Properties predicted by machine learning for known or invented materials

## Ga2Te2Se in #9
ML-r2SCAN+rVV10 results
static dielectric constant κ: 11.9

## P21 Te2O5(10-1) on P-1 Hg2Nb2O7(001)
ML-r2SCAN+rVV10 results
remark: this method failed a lab check
work of interfacial separation: 0.98 J m⁻²

## Fm-3m BaF2(111) on I41/amd ZrSiO4(100)
ML-r2SCAN+rVV10 with HSE06 band edges results
valence band offset of BaF2 with respect to ZrSiO4: -1.42 eV

## AlZnRh2 in #225, Zn and Al on each other's sites, charge: 0
ML-DFT-r2SCAN results
antisite pair formation energy (nearby sites): 0.63 eV

## Sc4O3N2 in Cmcm, (001) surface
ML-DFT-r2SCAN results
valence band maximum below the vacuum level: 5.12 eV

## Bi12Ni6Ti9Ta in #1
ML-DFT-r2SCAN results
shear modulus: 38.8 GPa

## MgSr2Li4Si2N6 in #12, nitrogen-site vacancy (V_N)
ML-DD-RSH-CAM results
remark: further charges may be stable
(0/-1) defect level above the top of the valence band: 4.25 eV

## 6H-SiC (000-1)–VPd3 interface
ML-DFT-r2SCAN results
specific interface energy γi: 0.91 J m⁻²

## P-421c Pd4Se(100) on Amm2 BaTiO3(010)
ML-r2SCAN+rVV10 results
remark: this method failed a lab check
work of interfacial separation: 1.23 J m⁻²

## Os2AgO2F6 in #8
ML-r2SCAN+rVV10 results
ΔEf: -1.56 eV per atom

## YbV5O14 in C2/c
ML-DFT-HSE06 results
estimated band-gap energy: 3.85 eV

## SnBaSi3O9 in #188, carbon replacing oxygen (C_O), at the defect's most favorable μ limit
ML-r2SCAN with HSE06 band edges results
remark: further charges may be stable
formation energy with the Fermi level at midgap: 5.15 eV

## keutschite (Cu2AgAsS4), nitrogen replacing sulfur (N_S)
ML-DD-RSH-CAM results
remark: further charges may be stable
(0/-1) defect level above the top of the valence band: 0.62 eV

## Pb (111) on AlF3 (01−12) (rhombohedral trifluoride structure)
ML-r2SCAN+rVV10 with HSE06 band edges results
ΦBn: 1.34 eV

## TiW (110) [bcc (110)]/MgO (100), coincidence cell 2
ML-r2SCAN+rVV10 with HSE06 band edges results
remark: this method failed a lab check
ΦBn: 2.56 eV

## bilayer of CrBr3
ML-r2SCAN+rVV10 results
remark: this method failed a lab check
interlayer separation energy: 0.202 J m⁻²

## NbScTe3 in #63, (170) surface plane
ML-DFT-r2SCAN results
work function Φ: 4.69 eV

## Cr8CoCd3S16 in #186, (10-10) surface plane
ML-r2SCAN+rVV10 results
valence band maximum below the vacuum level: 5.48 eV

## Zn4Pt4Y3 in #71
ML-DFT-r2SCAN results
plasma frequency: 4.05 eV

## NbAu2 on InGaAs2(001)
ML-DFT-r2SCAN results
specific interface energy γi: 1.00 J m⁻²

## Mg4Ti3V2W3 in P-3m1
ML-DFT-r2SCAN results
plasma frequency: 2.81 eV

## α-In2Se3 monolayer (tetrahedral In down)/NiSi2 (111) interface
ML-r2SCAN+rVV10 results
unrelaxed W_sep: 0.29 J m⁻²

## Sr2Cr2Ba in #139
ML-DFT-r2SCAN results
αV/3 at room temperature: 18.2 10⁻⁶/K

## Ti3Sr2O8 in #186
ML-DFT-r2SCAN results
me*: 3.5 m₀